Estimated by a model fitted to DFT

Formula & Theory & Remark & Work of separation W_sep [J m⁻²] \\
\hline
FeB(001)/PtGe2(101) stack & ML-estimated r2SCAN+rVV10 & - & 2.61 \\
C2/m Ni3Sn4(20-1) on Fm-3m Pb(100) & ML-estimated r2SCAN+rVV10 & - & 1.56 \\
GeS(001)/tetragonal HfO2(001) stack & ML-estimated r2SCAN+rVV10 & - & 0.41 \\
Ba(110) on Pd2Si(0001) (Fe2P structure) & ML-estimated r2SCAN+rVV10 & this method has passed no lab check, and failed one on pairs that react & 2.02 \\
hexagonal NbN(10-11)/BaTiF6(01-12) stack & ML-estimated r2SCAN+rVV10 & this method failed a lab check: work of separation & 1.57 \\
Nb2Se3(10-1)/Mo3B2(201) stack & ML-estimated r2SCAN+rVV10 & - & 1.51 \\
Pmmn Ag3Sn(001) on Pm-3m YZn(100) & ML-estimated r2SCAN+rVV10 & - & 2.38 \\
P4/mmm NbIr(110) on P63/mmc Tl(10-10) & ML-estimated r2SCAN+rVV10 & - & 2.27 \\
Ru(10-11)/ZnO(10-10) stack & ML-estimated r2SCAN+rVV10 & this method failed a lab check: work of separation & 1.94 \\
NbSi2(0001)/WP2(010) stack & ML-estimated r2SCAN+rVV10 & - & 2.11 \\
AgAlTe2(103)/YNiSb(110) stack & ML-estimated r2SCAN+rVV10 & - & 1.29 \\
Ti3AlN(110)/Zr5Al3C(10-11) stack & ML-estimated r2SCAN+rVV10 & - & 3.73 \\